Predictions of a model fitted to DFT for known or invented materials (not simulated directly):

Task: estimate the ML-r2SCAN on a learned potential's paths result for Al migration by the interstitial mechanism in Al3ZnSiP5 (space group P1) (charge: 3, path: the easiest).
Answer: E_mig 1.05 eV

Q: What does ML-r2SCAN+rVV10 give for Na(110) bonded to MoB2(10−14) (remark: this method failed a lab check)?
A: The work of separation W_sep is 1.60 J m-2.

Task: estimate the ML-r2SCAN+rVV10 with HSE06 band edges result for In on Cd's site in CdAlSbTe (space group R3m) (in the growth that favours it most) (remark: further charges may be stable).
Answer: ΔH_f (E_F = E_VBM + E_g/2) 0.35 eV

Q: What does ML-r2SCAN+rVV10 give for a-Si30.5B3.4Y2.7Ba1.5O42.1N19.8 (remark: a learned potential made the glass)?
A: The formation energy per atom (E_form) is -2.32 eV per atom.